Values estimated by a neural network for real and hypothetical materials:

We ran ML-r2SCAN+rVV10 with HSE06 band edges on a Ni₃Se₂(011̄2) (R32)/BeTe(110) (F4̄3m) stack (remark: this method failed a lab check) and found that its n-type Schottky barrier is 1.62 eV.
We ran ML-r2SCAN+rVV10 with HSE06 band edges on a Cu(100) (Fm3̄m)/MgS(100) (Fm3̄m) stack (remark: this method failed a lab check) and found that its n-type Schottky barrier is 1.11 eV.
When a LaPt₂(111) (Fd3̄m)/ScTaO₄(110) (P2/c) stack is calculated with ML-r2SCAN+rVV10 with HSE06 band edges (remark: this method failed a lab check), the n-type Schottky barrier is 1.33 eV.
We ran ML-r2SCAN+rVV10 with HSE06 band edges on Imm2 Cu2SnTe3(010) on I-42m Cu2WS4(001) (remark: this method failed a lab check) and found that its n-type Schottky barrier is 0.65 eV.
When a Ni₃Se₂(101̄1) (R32)/AlP(110) (F4̄3m) stack is calculated with ML-r2SCAN+rVV10 with HSE06 band edges (remark: this method failed a lab check), the n-type Schottky barrier is 0.82 eV.
When an Ir₄Si₅(001) (P2₁/m)/SnSb₂Te₄(0001) (R3̄m) stack is calculated with ML-r2SCAN+rVV10 with HSE06 band edges (remark: this method failed a lab check), the n-type Schottky barrier is -0.12 eV.
When a LaH₂(110) (Fm3̄m)/InSe(0001) (P6̄m2) stack is calculated with ML-r2SCAN+rVV10 with HSE06 band edges (remark: this method failed a lab check), the n-type Schottky barrier is 0.29 eV.
We ran ML-r2SCAN+rVV10 with HSE06 band edges on a WC(101̄0) (P6̄m2)/NaMgAs(001) (P4/nmm) stack (remark: this method failed a lab check) and found that its n-type Schottky barrier is 1.47 eV.